# Predictions of a model fitted to DFT (not simulated directly)

RbFe3P3O8F6 (space group C2/c), (510) surface, from the bulk band edges
functional: ML-r2SCAN+U
ionization energy: 5.62 eV

amorphous Si84Al16 oxide
functional: ML-r2SCAN
remark: a learned potential made the glass
formation energy: -2.93 eV/atom

amorphous Mg53Al47 oxide
functional: ML-r2SCAN+rVV10
remark: a learned potential made the glass
density: 3.01 g/cm³

TiV$_2$Si (space group #40), Va$_{\mathrm{V}}$[0], V-rich conditions
functional: ML-r2SCAN
formation energy: 1.80 eV